Approximate values: calculated results with some random noise added.

Based on approximate r²SCAN+rVV10 with HSE06 band edges, the valence band discontinuity ΔEv (positive if higher in the bottom layer) for WSi2N4 on Bi2Se3 (remark: this method failed a lab check: barrier for holes) is estimated at about -0.32 eV.
Q: What is the approximate r²SCAN+rVV10 with HSE06 band edges valence band discontinuity ΔEv (positive if higher in the bottom layer) for a Mo₀.₂₅W₀.₇₅Se₂/ZrS₂ heterobilayer (remark: this method failed a lab check: barrier for holes)? A: about -1.14 eV.
The approximate r²SCAN+rVV10 with HSE06 band edges data give the valence band discontinuity ΔEv (positive if higher in the bottom layer) for ScOBr on WSi2N4 (remark: this method failed a lab check: barrier for holes) as about 2.89 eV.
Here the valence band discontinuity ΔEv (positive if higher in the bottom layer) for Mo0.75W0.25S2 on MoTeSe (remark: this method failed a lab check: barrier for holes) is given by approximate r²SCAN+rVV10 with HSE06 band edges as about 0.9 eV.
Question: For a PtSeS/WSi₂N₄ heterobilayer (remark: this method failed a lab check: barrier for holes), what is the valence band discontinuity ΔEv (positive if higher in the bottom layer) in approximate r²SCAN+rVV10 with HSE06 band edges? Answer: about 0.69 eV.
The approximate r²SCAN+rVV10 with HSE06 band edges functional places the valence band discontinuity ΔEv (positive if higher in the bottom layer) for LaOBr on LaOCl (remark: this method failed a lab check: barrier for holes) at about 0.18 eV.
Next is a WTe₂/WSTe heterobilayer (remark: this method failed a lab check: barrier for holes), where approximate r²SCAN+rVV10 with HSE06 band edges puts the valence band discontinuity ΔEv (positive if higher in the bottom layer) at about 0.08 eV.
For reference, the approximate r²SCAN+rVV10 with HSE06 band edges valence band discontinuity ΔEv (positive if higher in the bottom layer) for a CH/WS₂ heterobilayer (remark: this method failed a lab check: barrier for holes) is about -0.70 eV.
